Machine-learning estimates, not calculations

According to surrogate HSE06, Fe at a site normally held by Si and H at an interstitial site side by side in orthorhombic Si2N2O has a binding energy (positive if they attract) (Fe_Si(-1) + H_i(0) → Fe_Si–H_i(-1)) of 2.3 eV.